Predictions of a model fitted to DFT for real and hypothetical materials

| Compound | Space group | System | Theory | Remark | Result |
|---|---|---|---|---|---|
| interface between Nb3Rh and AlGaN2(0001) | - | - | ML-r²SCAN | - | interface energy 0.76 J/m² |
| interface between Rh2Sn and GaAs(110) | - | - | ML-r²SCAN | - | interface energy 0.54 J/m² |
| tetragonal V5Mo4Ru | P4/mmm | interchange of one Mo atom and one V atom, charge: 0 | ML-r²SCAN | - | energy to exchange two nearby atoms 0.05 eV |
| amorphous Ta90Se10 oxide | - | - | ML-r²SCAN | a learned potential made the glass | static dielectric constant 18.6 |
| Na2CeBiS4 | P2/m | - | ML-r2SCAN+rVV10 | - | mean electron mass 0.51 m_e |
| rhombohedral Mn2InW3Se8 | R-3m | - | ML-HSE06, on the structure from r2SCAN | - | electronic permittivity 9.6 |
| La2(SeO3)3 | Pnma | Y on La's site, in the growth that favours it most | ML-r2SCAN with HSE06 band edges | further charges may be stable | formation energy with Fermi level in mid gap 0.47 eV |
| a-Sb17S60Te23 | - | - | ML-r2SCAN+rVV10 | a learned potential made the glass | formation energy 0.01 eV/atom |
| Ba2SnO4(001)/Bi2MoO6(100) heterointerface | - | - | ML-r2SCAN+rVV10 with HSE06 band edges | - | valence offset (film less substrate) 0.10 eV |
| TcHBrCl6 | P1 | - | ML-r2SCAN+rVV10 | - | shear modulus 5.9 GPa |
| rhombohedral ZnSn(FeO3)2 | R-3 | - | ML-r2SCANh | - | electronic permittivity 4.81 |
| tetragonal Ru2WGa (103) surface | P4/mmm | - | ML-r²SCAN | - | surface energy 2.31 J/m2 |
| Nd2ScGaO6 | P21/c | neutral O vacancy, O-rich | ML-r²SCAN | - | defect formation energy 6.09 eV |
| tetragonal NaMnFeCl6 | I-4 | - | ML-HSE | - | electronic permittivity 3.10 |
| PdSe2(001)/Bi2Al4O9(100) heterointerface, coincidence cell 2 | - | - | ML-r2SCAN+rVV10 with HSE06 band edges | - | valence offset (film less substrate) 0.88 eV |
| orthorhombic ScPtAl4 (010) surface | Cmcm | - | ML-r²SCAN | - | adsorption energy of H2O by r2SCAN -0.78 eV |
| BaHf0.75Ti0.25O3–BaSn0.5Ge0.5O3 heterointerface on a (001) CaSnO3 substrate | - | - | an ML model of a dielectric-dependent hybrid with spin–orbit coupling | this method failed a lab check | hole barrier from the first layer into the second -0.01 eV |
| rhombohedral CaZnO2 | R-3m | interstitial carbon | an ML model of the study of a defect (r2SCAN, against HSE06's band edges) | further charges may be stable | defect's formation energy in mid-gap, under the growth that favours it 3.77 eV |
| CaGeC | R-3m | - | ML-r²SCAN | - | estimated band gap 0.00 eV |
| a-As28Se72 | - | - | an ML model of a learned potential | - | density 4.21 g/cm³ |
| low-temperature argyrodite Cu8GeS6 | - | - | ML-r2SCAN and r2SCAN+rVV10 | - | static permittivity 14.2 |
| hexagonal magnesium telluride (MgTe) | P63mc | iodine at the tellurium position | ML-r2SCAN+rVV10 with HSE06 band edges | further charges may be stable | transition level above valence band (+1/0) 3.27 eV |
| LuAu4In | F-43m | (110) surface | ML-r²SCAN | - | work function 4.46 eV |
| Ca8TmSc3Cu6Ge24Pd18 | Fmmm | - | ML-r²SCAN | - | bulk modulus 104 GPa |
| orthorhombic K2MgGe (010) surface | Cmcm | - | ML-r²SCAN | - | adsorption energy of NH2 by r2SCAN -0.32 eV |
| UWO6 | P21 | - | ML-r2SCAN+U | - | static permittivity 24.7 |
| a-Ge58In22Se20 | - | - | ML-r2SCAN+rVV10 | a learned potential made the glass | density 5.53 g/cm³ |
| trigonal MgAu3Ge4 | P-3m1 | - | ML-r²SCAN | - | energy of formation -0.03 eV/atom |
| Fd-3m SrPd2(110) on Pbca PdSe2(001) | - | - | ML-r2SCAN+rVV10 with HSE06 band edges | this method failed a lab check | electron barrier 0.28 eV |
| rhombohedral NbCu3Ni4Ir4 (21-31) surface | R3 | - | ML-r²SCAN | - | work function 4.98 eV |
| cubic Ni2Mg3Ge | Fd-3m | - | ML-r²SCAN | - | phonon-limited resistivity at 300 K 17.2 μΩ cm |
| amorphous 77.7SiO2–14.3Al2O3–8SrO (mol%) | - | - | ML-r²SCAN | a learned potential made the glass | formation energy -3.00 eV/atom |